an YPd3(111) (Pm-3m)/MoO2(100) (P42/mnm) stack, coincidence cell 2 was studied in ML-r2SCAN+rVV10 (remark: this method failed a lab check), where its work of separation equals 1.87 J/m².
Hf2CuGe2 (P4/mbm) was studied in ML-r2SCAN, where its formation energy equals -0.50 eV/atom.